Surrogate-model predictions

{"compound": "diamond", "system": "Pd at a site normally held by C as a nearest neighbour of the N-on-C substitution", "method": "ML-HSE06", "pair binding energy (N_C(+1) + Pd_C(0) → N_C–Pd_C(+1)) [eV]": 2.19}
{"compound": "bulk 2H-WSe2", "system": "As on Se's site next to Zn on W's site", "method": "surrogate HSE06", "binding energy (attraction positive) for As_Se(0) + Zn_W(0) → As_Se–Zn_W(0) [eV]": 0.55}
{"compound": "Hf0.5Zr0.5O2 in hafnia's polar orthorhombic form, with Hf and Zr in alternate (001) planes", "system": "Al in place of one Hf atom next to substitutional Mn on the Hf sublattice", "method": "surrogate HSE06", "reaction energy gain for Al_Hf(0) + Mn_Hf(0) → Al_Hf–Mn_Hf(0) [eV]": 0.61}
{"compound": "cubic BAs", "system": "single O atom replacing As and Be substituting for B side by side", "method": "surrogate HSE06", "association energy for Be_B(-1) + O_As(+1) → Be_B–O_As(0) [eV]": 1.72}
{"compound": "m-ZrO2", "system": "complex of an extra Mn atom between lattice sites and Ca substituting for Zr at nearest-neighbour separation", "method": "surrogate HSE06", "binding energy (positive if they attract) (Ca_Zr(-2) + Mn_i(+2) → Ca_Zr–Mn_i(0)) [eV]": 1.31}
{"compound": "rock-salt MgO", "system": "barium in place of one magnesium atom paired with a lithium interstitial", "method": "surrogate HSE06", "binding energy (positive if they attract) (Ba_Mg(0) + Li_i(+1) → Ba_Mg–Li_i(+1)) [eV]": 0.07}
{"compound": "bixbyite In₂O₃", "system": "complex of interstitial nitrogen and interstitial vanadium", "method": "surrogate HSE06", "binding energy (positive if they attract) (Fermi level at the conduction band's bottom) [eV]": 1.73}
{"compound": "cubic BN", "system": "complex of fluorine on the nitrogen site and an oxygen atom occupying a nitrogen site", "method": "ML-HSE06", "binding energy evaluated at the valence band's top [eV]": -1.54}
{"compound": "β-Si3N4", "system": "Fe_Si substitutional defect paired with substitutional O on the N site at nearest-neighbour distance", "method": "ML-HSE06", "binding energy (positive if they attract) (between neutral defects) [eV]": 4.38}
{"compound": "zinc-blende GaAs", "space_group": "F-43m", "system": "substitutional Ag on the Ga site and the Zn_Ga substitutional defect on neighbouring sites", "method": "estimated HSE06", "fixed-charge binding energy (q = -2) [eV]": -0.18}
{"compound": "4H-SiC", "space_group": "P63mc", "system": "vacant Si site paired with a K_i interstitial", "method": "ML-estimated HSE06", "binding energy (positive if they attract) (v_Si(-1) + K_i(+1) → v_Si–K_i(0)) [eV]": 2}
{"compound": "germanium", "system": "N replacing a Ge atom next to substitutional Se on the Ge sublattice", "method": "estimated HSE06", "binding energy for all-neutral constituents [eV]": 2.34}
{"compound": "tetragonal SrTiO3", "space_group": "I4/mcm", "system": "La on Sr's site next to interstitial vanadium (V, which isn't a vacancy)", "method": "ML-predicted HSE06 hybrid DFT", "binding energy of the complex (Fermi level at the host's own trapped hole's level, > 0 is attractive) [eV]": -0.06}
{"compound": "β-Ga2O3", "system": "Ca_Ga substitution next to Mo replacing a Ga atom", "method": "surrogate HSE06", "binding energy (attraction positive) for Ca_Ga(-1) + Mo_Ga(+3) → Ca_Ga–Mo_Ga(+2) [eV]": 1.31}
{"compound": "hexagonal La2O3", "system": "C on La's site next to Sr on La's site", "method": "surrogate HSE06", "pair binding energy (C_La(+1) + Sr_La(-1) → C_La–Sr_La(0)) [eV]": 0.42}
{"compound": "HfO2", "space_group": "Pca21", "system": "Te replacing an O atom next to Ti on the Hf site", "method": "ML-estimated HSE06", "complex binding energy for total charge 0 [eV]": 1.06}
{"compound": "2H-MoS2", "space_group": "P63/mmc", "system": "Sr at a site normally held by Mo and the Na interstitial on neighbouring sites", "method": "ML-estimated HSE06", "binding energy with the Fermi level at the conduction band's bottom [eV]": 0.88}
{"compound": "anatase TiO2", "space_group": "I41/amd", "system": "first-neighbour pair formed by a single Sn atom replacing Ti and substitutional Zr on the Ti site", "method": "ML-predicted HSE06", "binding energy (positive if they attract) (Sn_Ti(0) + Zr_Ti(0) → Sn_Ti–Zr_Ti(0)) [eV]": -0.06}
{"compound": "cuprite Cu2O", "system": "complex of Ag substituting for Cu and F replacing an O atom", "method": "estimated HSE06", "reaction energy gain for Ag_Cu(0) + F_O(0) → Ag_Cu–F_O(0) [eV]": 0.38}
{"compound": "crystalline InGaZnO4, with Ga and Zn ordered in rows", "system": "W occupying one Ga site adjacent to Ca at a site normally held by Ga", "method": "ML-HSE06", "E_B (neutral) [eV]": 2.9}
{"compound": "wurtzite AlN", "system": "Zn_Al-Co_i pair", "method": "ML-HSE06", "pair binding energy (Zn_Al(0) + Co_i(+2) → Zn_Al–Co_i(+2)) [eV]": 1.42}
{"compound": "wurtzite GaN", "space_group": "P63mc", "system": "Mg substituting for Ga as a nearest neighbour of the H interstitial", "method": "estimated HSE06", "pair binding energy (Mg_Ga(-1) + H_i(+1) → Mg_Ga–H_i(0)) [eV]": 1.12}
{"compound": "corundum (Al2O3)", "system": "P_Al-Se_O complex", "method": "ML-HSE06", "binding energy (positive if they attract) (P_Al(+2) + Se_O(+2) → P_Al–Se_O(+4)) [eV]": -0.91}
{"compound": "rutile SnO2", "system": "complex of silicon replacing a tin atom and a vacant tin site", "method": "surrogate HSE06", "binding energy of the complex formed via Si_Sn(0) + v_Sn(-3) → Si_Sn–v_Sn(-3) [eV]": 0.98}
{"compound": "Si2N2O", "space_group": "Cmc21", "system": "C on N's site next to Ta on Si's site", "method": "ML-estimated HSE06", "binding energy when E_F lies at mid-gap [eV]": 1.37}
{"compound": "bixbyite Y2O3", "system": "Ga on Y's site next to P on O's site", "method": "ML-predicted HSE06", "binding energy (positive if they attract) (Ga_Y(0) + P_O(0) → Ga_Y–P_O(0)) [eV]": 1.46}
{"compound": "ZnTe", "space_group": "F-43m", "system": "O at a site normally held by Te with Si occupying one Zn site as its nearest neighbour", "method": "ML-HSE06", "neutral complex dissociation energy [eV]": 0.81}
{"compound": "zinc-blende GaP", "system": "La on Ga's site next to W on Ga's site", "method": "estimated HSE06", "binding energy (positive if they attract) (La_Ga(0) + W_Ga(+2) → La_Ga–W_Ga(+2)) [eV]": 0.15}
{"compound": "cubic Sc2O3", "space_group": "Ia-3", "system": "one Mn atom in an interstitial position as a nearest neighbour of substitutional Zr on the Sc site", "method": "surrogate HSE06", "binding energy of the 0 complex [eV]": 0.71}
{"compound": "α-quartz SiO2", "system": "Ca occupying one Si site in the first coordination shell of Sn occupying one Si site", "method": "surrogate HSE06", "binding energy with pair and constituents neutral [eV]": 0.88}